Compound, Symmetry, Case, Method, Mean κ_lat at 300 K with no phonon–isotope scattering (r2SCAN phonon BTE) [W m-1 K-1]
Rb2AgVSe2O2, C2, temperature: 300, ML-r²SCAN, 0.49